Output of a DFT surrogate:

## amorphous Ta62P29Nb9 oxide
ML-r2SCAN+rVV10 results
remark: a learned potential made the glass
average distance between bonded atoms: 1.860 Å

## NiTaKSi metallic glass (atomic ratio Ni:Ta:K:Si = 58:28:8:6)
ML-DFT (r2SCAN) results
remark: a learned potential made the glass
average distance between bonded atoms: 2.727 Å

## a-Hf₀.₄₃Al₀.₃₂Y₀.₂₅OxNy (N/(N+O) = 0.5)
ML-r2SCAN+rVV10 results
remark: a learned potential made the glass
average distance between bonded atoms: 2.117 Å

## a-Lu24.3Al10.5La7.1O48.8N9.3
ML-r2SCAN+rVV10 results
remark: a learned potential made the glass
average distance between bonded atoms: 2.211 Å

## CoScSiB metallic glass (atomic ratio Co:Sc:Si:B = 59:24:10:7)
ML-DFT (r2SCAN) results
remark: a learned potential made the glass
average distance between bonded atoms: 2.638 Å

## amorphous Zn56Ga23W21 oxide
ML-r2SCAN+rVV10 results
remark: a learned potential made the glass
average distance between bonded atoms: 1.922 Å

## a-Zr25.8Nb4.3Bi3O66.9
ML-r2SCAN+rVV10 results
remark: a learned potential made the glass
average distance between bonded atoms: 2.133 Å

## TiB metallic glass (atomic ratio Ti:B = 89:11)
ML-DFT (r2SCAN) results
remark: a learned potential made the glass
average distance between bonded atoms: 2.801 Å